Approximate values from a learned model for real and hypothetical materials (not simulated directly):

an ML model of a dielectric-dependent hybrid with spin–orbit coupling gives the YScO3–K0.5Na0.5TaO3 heterointerface grown on BiInO3(001) (remark: this method failed a lab check) an E_c(K0.5Na0.5TaO3) - E_c(YScO3) of -2.59 eV.
an ML model of a dielectric-dependent hybrid with spin–orbit coupling gives the β-Al1.5In0.5O3–β-Ga2O3 heterointerface grown on β-AlIn0.25Ga0.75O3(−201) (remark: this method failed a lab check) an E_c(β-Ga2O3) - E_c(β-Al1.5In0.5O3) of -1.00 eV.
an ML model of a dielectric-dependent hybrid with spin–orbit coupling predicts that the Ba0.5Sr0.5Zr0.25Hf0.75O3–SrZrO3 heterointerface grown on LSAT(001) (remark: this method failed a lab check) has an E_c(SrZrO3) - E_c(Ba0.5Sr0.5Zr0.25Hf0.75O3) of 0.05 eV.
an ML model of a dielectric-dependent hybrid with spin–orbit coupling predicts that the La0.5Bi0.5Al0.25Sc0.75O3–NaTaO3 heterointerface grown on SrTiO3(001) (remark: this method failed a lab check) has an E_c(NaTaO3) - E_c(La0.5Bi0.5Al0.25Sc0.75O3) of -0.29 eV.
an ML model of a dielectric-dependent hybrid with spin–orbit coupling gives the KTa0.5Sb0.5O3–KNbO3 heterointerface grown on BiAl0.75Sc0.25O3(001) (remark: this method failed a lab check) an E_c(KNbO3) - E_c(KTa0.5Sb0.5O3) of -2.06 eV.
an ML model of a dielectric-dependent hybrid with spin–orbit coupling predicts that KSbO3/PbSnO3 on SrZr0.5Ti0.5O3(001) (remark: this method failed a lab check) has an E_c(PbSnO3) - E_c(KSbO3) of 2.51 eV.
an ML model of a dielectric-dependent hybrid with spin–orbit coupling gives the La0.5Y0.5Al0.25In0.75O3–CaSnO3 heterointerface grown on SrHfO3(001) (remark: this method failed a lab check) an E_c(CaSnO3) - E_c(La0.5Y0.5Al0.25In0.75O3) of -1.47 eV.
an ML model of a dielectric-dependent hybrid with spin–orbit coupling predicts that the β-Al0.25In0.5Ga1.25O3–β-Ga2O3 heterointerface grown on β-Al0.5In0.25Ga1.25O3(−201) (remark: this method failed a lab check) has an E_c(β-Ga2O3) - E_c(β-Al0.25In0.5Ga1.25O3) of -0.02 eV.
an ML model of a dielectric-dependent hybrid with spin–orbit coupling predicts that the Ba0.5Sr0.5TiO3–BaSn0.25Ge0.75O3 heterointerface grown on SrTiO3(001) (remark: this method failed a lab check) has an E_c(BaSn0.25Ge0.75O3) - E_c(Ba0.5Sr0.5TiO3) of -1.80 eV.
an ML model of a dielectric-dependent hybrid with spin–orbit coupling gives the β-Al0.75In0.25GaO3–β-Al1.25In0.25Ga0.5O3 heterointerface grown on β-Al0.75Ga1.25O3(001) (remark: this method failed a lab check) an E_c(β-Al1.25In0.25Ga0.5O3) - E_c(β-Al0.75In0.25GaO3) of 0.24 eV.
an ML model of a dielectric-dependent hybrid with spin–orbit coupling predicts that β-Al0.75In0.25GaO3/β-AlGaO3 on β-Al0.75In0.5Ga0.75O3(010) (remark: this method failed a lab check) has an E_c(β-AlGaO3) - E_c(β-Al0.75In0.25GaO3) of 0.50 eV.
an ML model of a dielectric-dependent hybrid with spin–orbit coupling gives KTa0.5Sb0.5O3/SrZr0.25Ti0.75O3 on CaSnO3(001) (remark: this method failed a lab check) an E_c(SrZr0.25Ti0.75O3) - E_c(KTa0.5Sb0.5O3) of -0.88 eV.
an ML model of a dielectric-dependent hybrid with spin–orbit coupling gives the NaTaO3–LaScO3 heterointerface grown on KNbO3(001) (remark: this method failed a lab check) an E_c(LaScO3) - E_c(NaTaO3) of 2.27 eV.
an ML model of a dielectric-dependent hybrid with spin–orbit coupling gives the β-Al0.25Ga1.75O3–β-Al0.5In0.5GaO3 heterointerface grown on β-Al0.5Ga1.5O3(−201) (remark: this method failed a lab check) an E_c(β-Al0.5In0.5GaO3) - E_c(β-Al0.25Ga1.75O3) of -0.14 eV.
an ML model of a dielectric-dependent hybrid with spin–orbit coupling predicts that Ba0.5Pb0.5TiO3/Ba0.5Sr0.5TiO3 on Ca0.5Pb0.5Zr0.5Ge0.5O3(001) (remark: this method failed a lab check) has an E_c(Ba0.5Sr0.5TiO3) - E_c(Ba0.5Pb0.5TiO3) of 0.08 eV.
an ML model of a dielectric-dependent hybrid with spin–orbit coupling predicts that the LaGaO3–AgTaO3 heterointerface grown on KTaO3(001) (remark: this method failed a lab check) has an E_c(AgTaO3) - E_c(LaGaO3) of -1.64 eV.
an ML model of a dielectric-dependent hybrid with spin–orbit coupling gives the BiGaO3–NaSbO3 heterointerface grown on BiAl0.25Sc0.75O3(001) (remark: this method failed a lab check) an E_c(NaSbO3) - E_c(BiGaO3) of -1.61 eV.
an ML model of a dielectric-dependent hybrid with spin–orbit coupling predicts that the CaSnO3–LaAlO3 heterointerface grown on LaGaO3(001) (remark: this method failed a lab check) has an E_c(LaAlO3) - E_c(CaSnO3) of 0.97 eV.
an ML model of a dielectric-dependent hybrid with spin–orbit coupling gives the β-Ga2O3–β-Al0.75In0.5Ga0.75O3 heterointerface grown on β-In0.25Ga1.75O3(−201) (remark: this method failed a lab check) an E_c(β-Al0.75In0.5Ga0.75O3) - E_c(β-Ga2O3) of 0.34 eV.
an ML model of a dielectric-dependent hybrid with spin–orbit coupling predicts that the KNbO3–Sr0.5Pb0.5Zr0.5Ge0.5O3 heterointerface grown on BaSn0.5Ge0.5O3(001) (remark: this method failed a lab check) has an E_c(Sr0.5Pb0.5Zr0.5Ge0.5O3) - E_c(KNbO3) of 2.23 eV.
an ML model of a dielectric-dependent hybrid with spin–orbit coupling predicts that the LaScO3–Sr0.5Pb0.5TiO3 heterointerface grown on KTa0.5Sb0.5O3(001) (remark: this method failed a lab check) has an E_c(Sr0.5Pb0.5TiO3) - E_c(LaScO3) of -2.63 eV.
an ML model of a dielectric-dependent hybrid with spin–orbit coupling gives PbTi0.25Ge0.75O3/PbTiO3 on LaAl0.5Ga0.5O3(001) (remark: this method failed a lab check) an E_c(PbTiO3) - E_c(PbTi0.25Ge0.75O3) of -0.14 eV.
an ML model of a dielectric-dependent hybrid with spin–orbit coupling predicts that the PbZr0.75Ti0.25O3–PbSnO3 heterointerface grown on BaZrO3(001) (remark: this method failed a lab check) has an E_c(PbSnO3) - E_c(PbZr0.75Ti0.25O3) of -0.62 eV.
an ML model of a dielectric-dependent hybrid with spin–orbit coupling predicts that the Na0.5Ag0.5SbO3–LaGaO3 heterointerface grown on SrTiO3(001) (remark: this method failed a lab check) has an E_c(LaGaO3) - E_c(Na0.5Ag0.5SbO3) of 3.62 eV.
an ML model of a dielectric-dependent hybrid with spin–orbit coupling gives the BaSnO3–PbTiO3 heterointerface grown on LaInO3(001) (remark: this method failed a lab check) an E_c(PbTiO3) - E_c(BaSnO3) of 0.65 eV.
an ML model of a dielectric-dependent hybrid with spin–orbit coupling gives the AgTaO3–CaHfO3 heterointerface grown on SrSnO3(001) (remark: this method failed a lab check) an E_c(CaHfO3) - E_c(AgTaO3) of 2.48 eV.
an ML model of a dielectric-dependent hybrid with spin–orbit coupling predicts that Sr0.5Ca0.5ZrO3/Ba0.5Ca0.5Zr0.25Hf0.75O3 on NaTaO3(001) (remark: this method failed a lab check) has an E_c(Ba0.5Ca0.5Zr0.25Hf0.75O3) - E_c(Sr0.5Ca0.5ZrO3) of -0.18 eV.
an ML model of a dielectric-dependent hybrid with spin–orbit coupling predicts that the PbZr0.5Hf0.5O3–Sr0.5Pb0.5ZrO3 heterointerface grown on NdScO3(001) (remark: this method failed a lab check) has an E_c(Sr0.5Pb0.5ZrO3) - E_c(PbZr0.5Hf0.5O3) of 0.97 eV.
an ML model of a dielectric-dependent hybrid with spin–orbit coupling predicts that the β-Al0.5In0.25Ga1.25O3–β-Al1.25In0.5Ga0.25O3 heterointerface grown on β-Al0.5Ga1.5O3(001) (remark: this method failed a lab check) has an E_c(β-Al1.25In0.5Ga0.25O3) - E_c(β-Al0.5In0.25Ga1.25O3) of 0.23 eV.
an ML model of a dielectric-dependent hybrid with spin–orbit coupling predicts that the β-AlIn0.25Ga0.75O3–β-In0.25Ga1.75O3 heterointerface grown on β-Al0.5Ga1.5O3(001) (remark: this method failed a lab check) has an E_c(β-In0.25Ga1.75O3) - E_c(β-AlIn0.25Ga0.75O3) of -0.72 eV.
an ML model of a dielectric-dependent hybrid with spin–orbit coupling predicts that Ca0.5Pb0.5SnO3/NaTa0.25Sb0.75O3 on NdGaO3(001) (remark: this method failed a lab check) has an E_c(NaTa0.25Sb0.75O3) - E_c(Ca0.5Pb0.5SnO3) of -0.68 eV.
an ML model of a dielectric-dependent hybrid with spin–orbit coupling predicts that β-Al1.25Ga0.75O3/β-Al0.75In0.5Ga0.75O3 on β-AlIn0.25Ga0.75O3(−201) (remark: this method failed a lab check) has an E_c(β-Al0.75In0.5Ga0.75O3) - E_c(β-Al1.25Ga0.75O3) of -0.86 eV.